Estimates, from a fitted model

compound | ML-estimated bandgap [electron volts]
GaYTeO<sub>6</sub>, 4.54
Ba3Ta2S7.95Te0.05 (space group P2/m), 1.53
Li<sub>0.03</sub>Na<sub>0.97</sub>Nb<sub>3</sub>Se<sub>2</sub>O<sub>12</sub>, 3.52
RbEuH2S2O9 (space group P21/c), 2.94
ZrO1.8C0.2, 3.92
AsPRe, 0.61
CuCrN2, 0.83
CsAl<sub>5</sub>Cd<sub>4</sub>Se<sub>12</sub>, 2.73